Neural-network predictions for known or invented materials (not simulated directly)

Calculations on Ba2Sc2Zn15 (space group #166) with ML-r2SCAN meta-GGA yield a reflectance at 633 nm of 61 %.